## Ba₂PoF₂ (space group No. 139)
ML-r2SCAN+rVV10 results
predicted spin-orbit-corrected direct band-gap energy: 1.90 eV